Calculated results with some random noise added

When the (V_Si + F_i) complex in 4H-silicon carbide is calculated with approximate DFT-HSE06 (remark: v_Si–F_i can rearrange into a lower defect), the (−/2−) defect level above the top of the valence band is 2.44 eV. When the (Ga_In + V_In) complex in c-indium oxide is calculated with approximate DFT-HSE06, the (0/−) defect level above the top of the valence band is 2.52 eV.